Na0.5Ag0.5TaO3/La0.5Bi0.5InO3 on SrTiO3(001) by an ML model of a dielectric-dependent hybrid with spin–orbit coupling (remark: this method failed a lab check) -> electron barrier from the first layer into the second 0.8 eV
NaTa$_{x}$Nb$_{1-x}$O$_{3}$ (x = 0.5)/Ca$_{x}$Pb$_{1-x}$SnO$_{3}$ (x = 0.5) heterostructure, (001) orientation, at the in-plane lattice constant of SrHfO$_{3}$ by an ML model of a dielectric-dependent hybrid with spin–orbit coupling (remark: this method failed a lab check) -> electron barrier from the first layer into the second 0.3 eV
PbHfO$_{3}$/BaZrO$_{3}$ heterostructure, (001) orientation, at the in-plane lattice constant of PbHf$_{0.25}$Sn$_{0.75}$O$_{3}$ by an ML model of a dielectric-dependent hybrid with spin–orbit coupling (remark: this method failed a lab check) -> electron barrier from the first layer into the second 0.7 eV
NaSbO$_{3}$/PbHf$_{x}$Ti$_{1-x}$O$_{3}$ (x = 0.5) heterostructure, (001) orientation, at the in-plane lattice constant of Sr$_{0.5}$Ca$_{0.5}$TiO$_{3}$ by an ML model of a dielectric-dependent hybrid with spin–orbit coupling (remark: this method failed a lab check) -> electron barrier from the first layer into the second 1.4 eV